A fitted model's guesses for known or invented materials:

Tl4Sr3RaI12 (P4mm)
functional: ML-r²SCAN and r²SCAN+rVV10
static dielectric constant: 10

In2Ba4O7 (P6_3/mmc)
functional: ML-r2SCAN meta-GGA
static dielectric constant: 20

Cs2CoF5 (P4/mmm)
functional: ML-r²SCAN+U and HSE06
static dielectric constant: 7

SnCrRbSe4 (Pm)
functional: ML-r²SCAN and r²SCAN+rVV10
static dielectric constant: 12

Mo2MgO7 (C2)
functional: ML-r2SCAN meta-GGA
static dielectric constant: 7

ErTeSeI4 (I222)
functional: ML-r²SCAN+rVV10 and HSE06
static dielectric constant: 11

Mg3Sb2 (P2_13)
functional: ML-r²SCAN and r²SCAN+rVV10
static dielectric constant: 18

AgCsH16N6 (Fmmm)
functional: ML-r²SCAN and r²SCAN+rVV10
static dielectric constant: 5.6

BeGePAs (R3m)
functional: ML-r²SCAN and r²SCAN+rVV10
static dielectric constant: 12

Ba2NaSiO4F (I4/mcm)
functional: ML-r²SCAN and HSE06
static dielectric constant: 13

Ga2Sr3Si2B4O16 (P4mm)
functional: ML-r2SCAN meta-GGA
static dielectric constant: 9

CuCrPdO6 (Cc)
functional: ML-r²SCAN and HSE06
static dielectric constant: 19

SrMnS2O6 (P2_1/c)
functional: ML-r²SCAN+U and HSE06
static dielectric constant: 8

Pa2Zr2YGdO12 (P2)
functional: ML-r2SCAN meta-GGA
static dielectric constant: 24

Mo2ZnBaO8 (P-3m1)
functional: ML-r2SCAN meta-GGA
static dielectric constant: 10

Nb5Sc3Nd2O20 (I4_1/a)
functional: ML-r²SCAN and HSE06
static dielectric constant: 43

ScRbS2 (R-3m)
functional: ML-r²SCAN and r²SCAN+rVV10
static dielectric constant: 13

SbO5P (Fddd)
functional: ML-r²SCAN0
static dielectric constant: 7

Ga2HgSi6S2 (C2/m)
functional: ML-r2SCAN meta-GGA
static dielectric constant: 12

RhGaCoO4 (P4_122)
functional: ML-PBEsol+U
static dielectric constant: 11

HfThO4 (Cmmm)
functional: ML-r2SCAN meta-GGA
static dielectric constant: 25

ZrMnLa2O6 (P2_1/c)
functional: ML-r²SCAN and HSE06
static dielectric constant: 29

OH3Cl3Te (Imm2)
functional: ML-r²SCAN and r²SCAN+rVV10
static dielectric constant: 11

Al3ScN4 (Cm)
functional: ML-r2SCAN meta-GGA
static dielectric constant: 9